Calculated results with some random noise added

When a nearest-neighbor pair of a missing Si atom and S on the O site in α-quartz SiO2 is calculated with approximate HSE06 (remark: S_O–v_Si(-4) may not be converged; v_Si(-4) may not be converged), the binding energy associated with S_O(0) + v_Si(-4) → S_O–v_Si(-4) is 1.13 eV.

We ran approximate HSE06 on the N_O-F_i pair in m-HfO2 (remark: N_O–F_i can rearrange into a lower defect; F_i can rearrange into a lower defect) and found that its complex binding energy for total charge -2 is -0.06 eV.

When a hydrogen atom at an interstitial site beside a hydrogen atom at an interstitial site in rhombohedral LaAlO3 (R-3c) is calculated with approximate HSE06, the binding energy (positive if they attract) (H_i(-1) + H_i(+1) → H_i–H_i(0)) is 2.05 eV.

When lithium at a gallium site beside lithium in place of one gallium atom in β-Ga2O3 is calculated with approximate HSE06 (remark: the host may rearrange around Li_Ga–Li_Ga(+1)), the binding energy of the +1 complex is 1.89 eV.

We ran approximate HSE06 on a nearest-neighbor pair of an extra, interstitial Li atom and a Be_Ga substitution in wurtzite GaN and found that its binding energy (positive if they attract) (Fermi level at mid-gap) is 0.64 eV.

We ran approximate HSE06 on the nearest-neighbour configuration of F at a site normally held by O and the N-on-O substitution in periclase (MgO) and found that its energy gain upon F_O(+1) + N_O(+1) → F_O–N_O(+2) is -0.46 eV.

We ran approximate HSE06 on the 1NN complex of a single Si atom replacing La with N at a site normally held by O in hexagonal La2O3 (P-3m1) and found that its binding energy (positive if they attract) (between neutral defects) is 3.06 eV.

When a N_i interstitial beside B on the Al site in 2H-AlN is calculated with approximate HSE06, the binding energy in the neutral charge state is 1.47 eV.

We ran approximate HSE06 on the V_Sb defect directly beside the Si-on-Sb substitution in zinc-blende GaSb (remark: Si_Sb–v_Sb can rearrange into a lower defect; v_Sb can rearrange into a lower defect) and found that its binding energy associated with Si_Sb(-1) + v_Sb(+1) → Si_Sb–v_Sb(0) is 0.06 eV.

When a complex of C at a P site and Zn at an In site in zinc-blende InP (F-43m) is calculated with approximate HSE06, the binding energy (positive if they attract) (between neutral defects) is 0.14 eV.

When the Si_C substitutional defect and a single Ti atom replacing Si on neighbouring sites in 4H-SiC is calculated with approximate HSE06, the binding energy associated with Si_C(0) + Ti_Si(-1) → Si_C–Ti_Si(-1) is 0.13 eV.

When the nearest-neighbour configuration of Zn on the Ga sublattice and Zn substituting for Ga in InGaZnO4 (P2/m) (an ordered alloy) is calculated with approximate HSE06, the binding energy at E_F = the conduction band's bottom is -0.44 eV.

We ran approximate HSE06 on Si on the As sublattice with substitutional Si on the B site as its nearest neighbour in zinc-blende BAs and found that its E_B (neutral) is 2.89 eV.

When Y on Al's site next to interstitial O in α-Al2O3 is calculated with approximate HSE06, the pair binding energy (Y_Al(0) + O_i(+1) → Y_Al–O_i(+1)) is 0.33 eV.

We ran approximate HSE06 on Mo occupying one In site adjacent to interstitial F in bixbyite In2O3 (remark: F_i can rearrange into a lower defect) and found that its binding energy (positive if they attract) (Mo_In(+2) + F_i(-1) → Mo_In–F_i(+1)) is 1.29 eV.

When a single C atom replacing N immediately neighbouring substitutional C on the B site in h-BN (P63/mmc) is calculated with approximate HSE06, the charge-conserving binding energy for C_B(+1) + C_N(0) → C_B–C_N(+1) is 0.77 eV.

We ran approximate HSE06 on a nearest-neighbor pair of aluminum on the hafnium site and aluminum at a hafnium site in HfZrO4 (Pc) (an ordered alloy) (remark: the host may rearrange around Al_Hf–Al_Hf(0)) and found that its binding energy of the neutral pair is 1.42 eV.

We ran approximate HSE06 on a vacancy left by a missing As atom in the first coordination shell of the Si-on-As substitution in zinc-blende GaAs (remark: v_As can rearrange into a lower defect) and found that its binding energy evaluated at the conduction band's bottom is -0.08 eV.

When the F-on-O substitution in the first coordination shell of the Al-on-Zn substitution in wurtzite ZnO is calculated with approximate HSE06, the binding energy (positive if they attract) (between neutral defects) is -0.64 eV.

We ran approximate HSE06 on a complex of a Ge atom occupying a Si site and P in place of one Si atom in β-Si3N4 (P63/m) and found that its energy gain upon Ge_Si(0) + P_Si(+1) → Ge_Si–P_Si(+1) is -0.17 eV.

We ran approximate HSE06 on calcium at a zirconium site paired with niobium in place of one zirconium atom in monoclinic ZrO2 (remark: the host may rearrange around Ca_Zr(0)) and found that its binding energy of the neutral pair is 2.15 eV.

We ran approximate HSE06 on magnesium replacing a titanium atom next to a magnesium atom occupying a titanium site in tetragonal SrTiO3 (remark: sensitive to the host's soft mode; the perfect host can distort, which the reference lacks) and found that its equilibrium binding energy at mid-gap is -0.25 eV.

We ran approximate HSE06 on a complex of beryllium substituting for carbon and a hydrogen interstitial in C (Fd-3m) and found that its complex binding energy, Be_C(-1) + H_i(+1) → Be_C–H_i(0) is 3.38 eV.

When the Zn_Sn substitutional defect directly beside a single Zn atom replacing Sn in rutile SnO2 (P42/mnm) is calculated with approximate HSE06 (remark: the host may rearrange around Zn_Sn–Zn_Sn(0)), the binding energy, neutral complex from neutral partners is 2.21 eV.